Machine-learned estimates follow: all values approximate what the named method would give, and none is a calculation or measurement. Some random noise has been added.

What does ML-DFT (r2SCAN) give for the interfacial dopant segregation energy of an interstitial iron atom at the boundary between SiGe(001) and a film of ErSi (CrB type) (remark: an idealized interface)? -2.6 eV.
Note on an extra carbon atom between lattice sites at the SiGe(110) face beneath a layer of Hf5Ge3 (remark: an idealized interface): bulk-to-interface transfer energy (dopant energy at the best interface site minus that in the semiconductor) with ML-DFT (r2SCAN) is about -2.4 eV.
Next is BaGe on Si(111) with nitrogen on a host lattice site at the interface (remark: an idealized interface), where ML-DFT (r2SCAN) puts the minimum segregation energy (interface minus semiconductor interior, at the most favourable site) at -2.4 eV.
In the case of an extra scandium atom between lattice sites placed at the Cd (hcp)-on-SiGe(110) interface (remark: an idealized interface), the segregation energy (negative when the best interface site is more stable than a site inside the semiconductor) from ML-DFT (r2SCAN) is -1.9 eV.
The best-site segregation energy for a single niobium interstitial placed at the FeB4-on-SiGe(001) interface (remark: an idealized interface), according to ML-DFT (r2SCAN), is -3.70 eV.
When an interstitial silver atom sitting between the amorphous Nb2O5 film and the Si(001) surface (remark: an idealized interface; a learned potential made the glass) is treated with ML-DFT (r2SCAN), the best-site segregation energy (interface minus semiconductor interior) is -2.07 eV.
Result for the N_i defect at an interface site in the Zr (hcp)/Si(111) stack (remark: an idealized interface), ML-DFT (r2SCAN) level, interface segregation energy: -3.0 eV.
Modelling a single nitrogen interstitial sitting between the Pd (fcc) film and the Si(111) surface (remark: an idealized interface) with ML-DFT (r2SCAN), one finds that the solute segregation energy (energy with the dopant at its preferred interface site less that with it in the semiconductor) is about -1.1 eV.
The table lists the ML-DFT (r2SCAN) segregation energy for one tantalum atom in an interstitial position sitting between the TiPt8 film and the Si(110) surface (remark: an idealized interface) as about -1.47 eV.
We report the ML-DFT (r2SCAN) best-site segregation energy for an extra chlorine atom between lattice sites sitting between the VGe2 film and the Si(001) surface (remark: an idealized interface) as -3.98 eV.
Within ML-DFT (r2SCAN), the solute segregation energy (energy with the dopant at its preferred interface site less that with it in the semiconductor) for antimony on a host lattice site at the Si(110) face beneath a layer of Sr (remark: an idealized interface) comes to -0.92 eV.
